formula, space group, case, theory, lattice thermal conductivity κ_L for 100 nm grains [W/mK]
Fe2MgTeO6, "C2/c, monoclinic", at T = 300 K, ML-r2SCAN, 3.79
K2Si3Au2S8, "I-42m, tetragonal", at T = 300 K, ML-r2SCAN+rVV10, 0.53
MnCsF4, "P2_1/c, monoclinic", at T = 300 K, ML-r2SCAN+U, 0.91
B2GeO5, "C2/c, monoclinic", at T = 300 K, ML-r2SCAN, 6.5
Bi3Sn4Fe2Cr3O16, "Pc, monoclinic", at T = 300 K, ML-r2SCAN+U, 2.50
ZnSb2, P-1, at 300 K, ML-r2SCAN, 2.02
Zn9Zr4Ba3Si2O24, "P2_1, monoclinic", at T = 300 K, ML-r2SCAN, 1.25
CrTmB4, "Pbam, orthorhombic", at T = 300 K, ML-r2SCAN, 13.8
Cr2Co3NiO14, P-1, at 300 K, ML-r2SCAN+U+rVV10, 6.7
W4ScHoRb2O16, "P3, trigonal", at T = 300 K, ML-r2SCAN, 1.12
sodium tribromide (NaBr3), "P-1, triclinic", at T = 300 K, ML-r2SCAN+U+rVV10, 0.69
SnCdAg2Te3O, "R3, rhombohedral", at T = 300 K, ML-r2SCAN+rVV10, 0.49